Estimates from a network trained on simulations for real and hypothetical materials.

Crystal & Symmetry & System & Theory & Remark & Result \\
\hline
antimony (0001)/zinc aluminate (001) interface & - & - & ML-r2SCAN+rVV10 with HSE06 band edges & - & electron barrier 2.97 eV \\
SrPtO3 & Pnma & - & ML-r2SCAN+rVV10 & - & hole mass 2.44 m_e \\
interface of Na$_{0.5}$Ag$_{0.5}$NbO$_3$ with KTa$_{0.75}$Nb$_{0.25}$O$_3$, pseudomorphic on LSAT(001) & - & - & an ML model of a dielectric-dependent hybrid with spin–orbit coupling & this method failed a lab check & electron barrier from the first layer into the second 0.21 eV \\
CaCd$_2$P$_2$ (0001) [P$\bar{3}$m1] on germanium telluride (11$\bar{2}$0) [R3m] & - & - & ML-r2SCAN+rVV10 with HSE06 band edges & - & valence offset (film less substrate) -0.07 eV \\
monoclinic Cs$_2$HfNa$_2$Te$_4$ & C2/m, #12 & - & ML-DFT-HSE06 & - & energy of formation -1.13 eV per atom \\
Ni3Rh2Si3 & Cmcm & - & ML-DFT-r2SCAN & - & plasma frequency 3.48 eV \\
P63/mmc PtSn(10-11) on Pnma YFeO3(001) & - & - & ML-r2SCAN+rVV10 with HSE06 band edges & this method failed a lab check & electron barrier 1.33 eV \\
orthorhombic GaInS$_2$Te & Cmc2$_1$, #36 & - & ML-r2SCAN+rVV10 & without LO-TO splitting & top optical phonon 351 cm⁻¹ \\
TiOCuGe & P4/nmm & (115) surface & ML-DFT (LDA) & - & surface energy 1.21 J/m² \\
TiRu (100) [Pm$\bar{3}$m]/zinc tungstate (010) [P2/c] interface & - & - & ML-r2SCAN+rVV10 & this method failed a lab check & work of separation 2.37 J/m² \\
Pd$_3$Te$_2$ (110) [Cmcm]/tantalum nitride (10$\bar{1}$0) [P$\bar{6}$m2] interface & - & - & ML-r2SCAN+rVV10 & this method failed a lab check & work of separation 1.24 J/m² \\
melt-quenched amorphous 51SiO$_2$-49ZrO$_2$ (mol%) & - & - & ML-r2SCAN+rVV10 & a learned potential made the glass & Young's modulus 87 GPa \\
orthorhombic TiZn$_2$ & Pmma, #51 & (610)-oriented surface & ML-DFT-r2SCAN & - & work function 4.26 eV \\
Sr0.5Pb0.5HfO3/SrZrO3 on LaScO3(001) & - & - & an ML model of a dielectric-dependent hybrid with spin–orbit coupling & this method failed a lab check & hole barrier from the first layer into the second 1.28 eV \\
MoSi$_2$N$_4$ monolayer/tantalum nitride (100) & - & - & ML-r2SCAN+rVV10 with HSE06 band edges & this method failed a lab check & electron barrier -0.15 eV \\
Rb2ScTiCl4F5 & P212121 & - & ML-r2SCAN+rVV10 & - & hole mass 6.3 m_e \\
Cu4AuIn & P63/mmc & - & ML-DFT-r2SCAN & - & bulk modulus 134 GPa \\
Im-3m K(111) on P63/mmc Ti2GaN(0001) & - & - & ML-r2SCAN+rVV10 & this method failed a lab check & work of separation 1.09 J/m² \\
ZrGa2 on SiGe(001) & - & - & ML-r2SCAN with HSE06 band edges & this method failed a lab check & electron barrier 0.44 eV \\
melt-quenched amorphous 35.1La$_2$O$_3$-55.4HfO$_2$-9.5ZrO$_2$ (mol%) & - & - & ML-r2SCAN+rVV10 & a learned potential made the glass & Young's modulus 103 GPa \\
rhombohedral AlF$_3$ & R$\bar{3}$c, #167 & (11$\bar{2}$0)-oriented surface & ML-DFT-r2SCAN & - & surface energy 1.05 J/m² \\
BaTiSi$_3$O$_9$ (0001) [P$\bar{6}$c2] on bismuth vanadate (11$\bar{1}$) [C2/c] & - & - & ML-r2SCAN+rVV10 with HSE06 band edges & - & valence offset (film less substrate) -0.67 eV \\
SiC$_2$N$_4$ (111) [Pn$\bar{3}$m]/boron carbide (010) [Cm] interface & - & - & ML-r2SCAN+rVV10 & this method failed a lab check & work of separation 2.05 J/m² \\
trigonal AcCaO$_6$Pu & P$\bar{3}$1c, #163 & - & ML-r2SCAN+U & - & mean electron mass 24.9 electron masses \\
interface of lanthanum gallate with bismuth scandate, pseudomorphic on SrTiO$_3$(001) & - & - & an ML model of a dielectric-dependent hybrid with spin–orbit coupling & this method failed a lab check & electron barrier from the first layer into the second -1.16 eV \\
orthorhombic CsHgSe$_3$Y & Cmcm, #63 & - & ML-r2SCAN+rVV10 & - & shear modulus 17.2 GPa \\
melt-quenched amorphous 45.8Al$_2$O$_3$-20.8Y$_2$O$_3$-33.3SiO$_2$ (mol%) & - & - & ML-r2SCAN with HSE06's shift & a learned potential made the glass; this method failed a lab check & estimated Tauc gap 6.10 eV \\
melt-quenched amorphous P$_{22}$Ga$_{14}$Se$_{64}$ & - & - & ML-r2SCAN+rVV10 & a learned potential made the glass & density 4.04 g/cm³ \\
NaBC & P63/mmc & - & ML-r2SCAN+rVV10, quasi-harmonic to first order & - & mean linear thermal expansion at 300 K by r2SCAN 8.1 10⁻⁶/K \\
yttrium tantalate (001) [P2/c] on BaAgSb (10$\bar{1}$2) [P6$_3$/mmc] & - & - & ML-r2SCAN+rVV10 with HSE06 band edges & - & valence offset (film less substrate) -4.90 eV \\
orthorhombic GaMg$_3$Sn$_4$ & Pmmm, #47 & - & ML-DFT-r2SCAN & - & bulk modulus 51.0 GPa \\
CaCrSb & Pnma & - & ML-DD-r2SCANH with spin-orbit coupling & - & estimated band gap 0.69 eV \\